Estimates, from a fitted model

Columns: ML-estimated formation enthalpy [eV per atom]; ML-estimated linear thermal expansion coefficient [10⁻⁶/K]; ML-estimated shear modulus [GPa]; ML-estimated Debye temperature θ_D [kelvin]; ML-estimated volume per atom [Å³]
Mn₅Ge₂, -0.16 18.3 56 371 13.59
K₂LiDyCl₆, -2.42 32.8 11 221 26.5
Na2TiO3, -2.68 17.9 34 469 13.04
BaLu2O4, -3.64 10.5 67 359 15.05
FeMo3SO12, -1.79 11.2 24 330 14.51
CsC, -0.02 26.8 5.8 123 34.1
BaYb₂Tl₆Sb₂S₁₀, -1.00 14.9 17 171 26.7
NI₃, 0.35 40.2 5.3 102 36.8